Q: What does ML-r2SCAN give for Sc2W2C3 (C2/m)?
A: The mean linear thermal expansion at 300 K is 5.3 ppm/K.

Q: What does ML-PBEsol give for In6SnSe4(130) (Cmcm)?
A: The work function is 4.11 eV.

Task: estimate the ML-r2SCAN result for Ba12MgZn5 (Immm).
Answer: estimated band gap 0.00 eV

Task: estimate the ML-r2SCAN result for Sc3CoAu (Fmmm).
Answer: resistivity at 300 K 84 μΩ cm